Machine-learning estimates, not calculations

| crystal | space group | case | method | result |
|---|---|---|---|---|
| cubic BN (boron nitride) | F4̄3m | F–Al defect pair (FN–AlB) | estimated DFT-HSE06 | Eb (energy released on pairing) for neutral defects 1.25 eV |
| diamond cubic elemental silicon | Fd3̄m | Na–P defect pair (Naᵢ–P_{Si}) | surrogate DFT-HSE06 | Eb (energy released on pairing) for EF at the CBM 0.07 eV |
| α-quartz silicon(IV) oxide | P3₂21 | F–S defect pair (Fᵢ–S_{O}) | estimated DFT-HSE06 | Eb (energy released on pairing) for EF at the CBM 0.57 eV |
| germanium-I | - | In–Au defect pair (InGe–AuGe) | surrogate DFT-HSE06 | Eb (energy released on pairing) for (Au_{Ge}-In_{Ge})⁰ formed from Au_{Ge}⁰ + In_{Ge}⁻¹ + h⁺ 0.81 eV |